# Values estimated by a neural network for possibly hypothetical materials

ML-DFT-r2SCAN predicts that triclinic Pr6FeNb3O18 (P1, #1) has a ΔEf of -3.3 eV/atom. ML-DFT-r2SCAN predicts that cubic MgY2O4 (Fd-3m, #227) has a static dielectric constant κ of 14.